Values estimated by a neural network for real and hypothetical materials

HfTi<sub>3</sub>Si<sub>3</sub>Ni<sub>2</sub>B (P4/nmm) | ML-r²SCAN, from the Fermi surface | mean plasma frequency: 2.30 eV
amorphous Zr<sub>14.5</sub>La<sub>11.6</sub>Hf<sub>9.2</sub>O<sub>64.7</sub> | ML-r²SCAN with HSE06's shift (remark: a learned potential made the glass; this method failed a lab check) | predicted Tauc gap: 5.27 eV
(010) Rb<sub>2</sub>In<sub>2</sub>TiS<sub>6</sub> surface (Cc), from the bulk band edges | ML-HSE06 hybrid DFT | ionization energy: 6.28 eV
(100) LaFe<sub>2</sub>O<sub>5</sub> surface (Pbam) | ML-r2SCAN meta-GGA | surface energy: 0.98 J/m2
Ba2Pd (Pnma), (100) surface | ML-r2SCAN meta-GGA | work function: 2.23 eV
(110) SrZn<sub>2</sub>SnSi surface (I4mm) | ML-r2SCAN meta-GGA | surface energy: 0.72 J/m2
amorphous tin dioxide–molybdenum ditelluride monolayer interface | ML-r²SCAN with hybrid band edges (remark: a learned potential made the glass; this method failed a lab check) | electron barrier: -1.70 eV
Ga(010) on HfGeO4(001) (scheelite structure) | ML-r²SCAN+rVV10 with HSE06 band edges | electron barrier: 1.71 eV
Pd<sub>4</sub>Pt<sub>5</sub>Ag (P4/mmm) | ML-r2SCAN meta-GGA | plasma frequency: 6.02 eV
Mg4SnS6 (Cc), (10-1) surface | ML-r2SCAN meta-GGA | surface energy: 0.53 J/m2
LiPb<sub>2</sub>NiO<sub>6</sub> (P1), neutral vacant O site, O-rich | ML-r2SCAN meta-GGA | defect formation energy: 1.27 eV
two-layer C<sub>2</sub>Te<sub>5</sub> slab | ML-r²SCAN+rVV10 (remark: this method failed a lab check) | work of separation: 0.322 J/m²
Mo11N16 (R-3m), neutral N vacancy, N-rich | ML-r2SCAN meta-GGA | defect formation energy: 0.73 eV
CaAgSF (Pccm), vanadium-on-Ca substitution | an ML model of the study of a defect (r²SCAN, against HSE06's band edges) (remark: further charges may be stable) | defect's formation energy in mid-gap, under the growth that favours it: 1.57 eV
DyAl<sub>2</sub>PBr<sub>6</sub> (Cm) | ML-r²SCAN+rVV10 (remark: 4f levels left out) | predicted band gap: 2.99 eV
amorphous Al<sub>15.3</sub>Si<sub>10.2</sub>B<sub>7.1</sub>Sr<sub>6.7</sub>O<sub>60.7</sub> | ML-r²SCAN+rVV10 (remark: a learned potential made the glass) | formation energy: -3.07 eV/atom
amorphous Mo65Zr31Co4 oxide | ML-r2SCAN meta-GGA (remark: a learned potential made the glass) | static dielectric constant: 14.2
La<sub>6</sub>Sn<sub>2</sub>S<sub>3</sub>Ca (C2/m) | ML-r²SCAN+rVV10 | predicted band gap: 0.00 eV
Sr<sub>2</sub>AlCu<sub>2</sub>GaO<sub>7</sub> (Ima2) | ML-r2SCAN meta-GGA | mean electron mass: 2.77 m_e
Pb<sub>11</sub>H<sub>12</sub>Cl<sub>3</sub>N<sub>2</sub>O<sub>2</sub>SeS (P-1) | ML-r²SCAN+rVV10 | mean electron mass: 0.56 m_e
LaTiIn (P-62m) | ML-r2SCAN meta-GGA | phonon-limited resistivity at 300 K: 185 μΩ cm
Fd-3m LiZn(100) on F-43m GaP(100), fit 2 | ML-r²SCAN+rVV10 with HSE06 band edges (remark: this method failed a lab check) | electron barrier: 1.25 eV
Ca2GaN (R-3m) | ML-r2SCAN meta-GGA | predicted band gap: 0.00 eV
NaLi<sub>2</sub>H<sub>9</sub>I<sub>3</sub>N<sub>3</sub> (P1) | ML-HSE06 hybrid DFT | electronic permittivity: 2.78
(101) Sc<sub>2</sub>GaP surface (Cmcm) | ML-r²SCAN+rVV10 | work function: 4.03 eV
Cu<sub>4</sub>OF<sub>5</sub> (Pmn2<sub>1</sub>) | ML-r2SCAN meta-GGA | bulk modulus: 80 GPa
amorphous gallium-silicon-selenium (5 at.% Ga, 14 at.% Si and 81 at.% Se) | an ML model of a learned potential | density: 3.73 g/cm³
Rb6Si10O23 (P-62m) | ML-r²SCAN and HSE06 | static permittivity: 5.98
titanium nitride (001) on strontium molybdate(IV) (110) | ML-r²SCAN+rVV10 (remark: this method failed a lab check) | work of separation: 1.71 J/m²
Ag<sub>2</sub>Cd<sub>3</sub>P<sub>10</sub> (R3m) | ML-r2SCAN meta-GGA | energy of formation: -0.12 eV/atom
Ga<sub>3</sub>AsSe<sub>3</sub> (R3m), temperature: 300 | ML-r²SCAN+rVV10 | mean lattice thermal conductivity with one isotope of each element at 300 K by the Boltzmann equation in r2SCAN: 10.1 W/(m K)
amorphous Ag14Se63Te23 | ML-r2SCAN meta-GGA (remark: a learned potential made the glass) | static dielectric constant: 23.4